Machine-learning estimates, not calculations

When the Nb3Pt(110) (Pm-3n)/Mn5Ge3(10-10) (P6_3/mcm) interface is calculated with ML-estimated r2SCAN+rVV10, the work of separation per unit area is 3.91 J m⁻².
When the Ta3AlC2(0001) (P6_3/mmc)/Hf3Ge(110) (P4_2/n) interface is calculated with ML-estimated r2SCAN+rVV10, the work of separation per unit area is 4.98 J m⁻².